Ag2MgSnSe4 (space group I-42m)
functional: ML-r2SCAN+rVV10 and r2SCAN
largest thickness coupling k2: 1.07 %

RbSr3Y(PO4)3F (space group P-3)
functional: ML-DFT-r2SCAN
minimum lattice thermal conductivity: 1.11 W/(m K)

O5 Sn1 Sr4 (space group I4)
functional: ML-r2SCAN+rVV10 and r2SCAN
largest longitudinal e: 0.87 C/m²

Ni6 O1 Pd10 Te1 (space group C2/m)
functional: ML-DFT-r2SCAN
interband ε2 (2 eV): 19.6

Fe5 Li3 Na2 O10 (space group P2₁/m)
functional: ML-DFT-HSE06
estimated least direct gap: 3.10 eV

Bi1 Ga1 In2 S6 (space group P2₁/m), at 300 kelvin
functional: ML-r2SCAN+rVV10
lattice thermal diffusivity: 1.36 mm²/s

Ba3 Cu3 Mg1 (space group Cmcm)
functional: ML-DFT-r2SCAN
density: 4.90 g/cm³

Mg2 Rh5 Si1 (space group Pbam)
functional: ML-DFT-r2SCAN
interband ε2 (0.75 eV): 66

BaZrSb2 (space group Pmn21)
functional: ML-DFT-r2SCAN
cohesive energy: 4.21 eV/atom

Ni3 O10 Sr4 (space group Pbca)
functional: ML-DFT-r2SCAN
electron density of states mass: 5.8 m_e

Hf1 La1 O6 Sb1 (space group P312)
functional: ML-r2SCAN+U shifted to the HSE06 gap
refractive index at 589 nm (across c): 1.95

Cr3 Ga1 Se8 Ti1 (space group R3m)
functional: ML-r2SCAN and PBEsol+U
ionic permittivity: 2.62